Values estimated by a neural network (not simulated directly).

When tetragonal Ba2HfS4(001) on top of cubic Bi4Si3O12(110) is calculated with ML-r²SCAN+rVV10 with HSE06 band edges, the valence offset (film less substrate) is 1.3 eV.
We ran ML-HSE06 on NaPO2S(010) in P-1, no. 2 (from the bulk band edges) and found that its ionization potential is 7.0 eV.
We ran ML-r²SCAN+rVV10 on a film of rhombohedral CuAlO2(01-12) on orthorhombic AlInN2(100) [wurtzite (11-20)] (remark: this method failed a lab check) and found that its work of separation is 1.6 J/m².
When Ta2AlC on a Ge(110) substrate is calculated with ML-r²SCAN with HSE06 band edges (remark: this method failed a lab check), the electron barrier is 0.4 eV.